ML estimates for known or invented materials (not calculations).

## Si0.875Ge0.03125Sn0.09375/Si0.71875Ge0.28125 on Si0.75Ge0.25(001)
ML-HSE06 + spin-orbit coupling results
remark: this method failed a lab check
electron barrier from the first layer into the second: 0.1 eV

## cubic ZrO2(110)/SnSe(100) [Pnma] heterojunction, lattice match 2
ML-r2SCAN+rVV10 with HSE06 band edges results
valence offset (film less substrate): -2.8 eV